Estimates from a network trained on simulations for possibly hypothetical materials (not calculations):

We ran ML-r2SCAN+rVV10 on a-Ta22.7Ba10.2O67.1 (remark: a learned potential made the glass) and found that its formation energy is -3.18 eV/atom. When a-HfSiB (atomic ratio Hf:Si:B = 22:58:20) is calculated with ML-r2SCAN (remark: a learned potential made the glass), the formation energy is -0.08 eV/atom. When a-GeTeS (atomic ratio Ge:Te:S = 9:65:26) is calculated with ML-r2SCAN+rVV10 (remark: a learned potential made the glass), the formation energy is 0.03 eV/atom. We ran ML-r2SCAN+rVV10 on a-In18.2Ge15.3Si2.9O63.6 (remark: a learned potential made the glass) and found that its formation energy is -1.86 eV/atom. We ran ML-r2SCAN+rVV10 on a-Al21.6Y18.4O60 (remark: a learned potential made the glass) and found that its formation energy is -3.54 eV/atom. We ran ML-r2SCAN+rVV10 on a-GeSiTe (atomic ratio Ge:Si:Te = 33:24:43) (remark: a learned potential made the glass) and found that its formation energy is 0.09 eV/atom. We ran ML-r2SCAN+rVV10 on a-Si–Al–O–N (37.3 at.% Si, 4.1 at.% Al, 14.1 at.% O and 44.5 at.% N) (remark: a learned potential made the glass) and found that its formation energy is -1.48 eV/atom. We ran ML-r2SCAN+rVV10 on melt-quenched amorphous Ta5Sb32Te31S32 (at.%) (remark: a learned potential made the glass) and found that its formation energy is -0.16 eV/atom.